Estimated by a model fitted to DFT

{"formula": "Mo(110) on top of Mo-ended rhombohedral MoB2-structured MoB2(0001)", "xc": "ML-predicted r²SCAN+rVV10", "remark": "this method has passed no lab check, and failed one on pairs that react", "ideal work of separation [J/m²]": 5.29}